Machine-learning estimates, not calculations

We ran ML-HSE06 on interstitial K beside W on the Hf site in HfZrO4 [Pc] (an ordered alloy) and found that its binding energy (positive if they attract) (W_Hf(+2) + K_i(+1) → W_Hf–K_i(+3)) is 0.02 eV.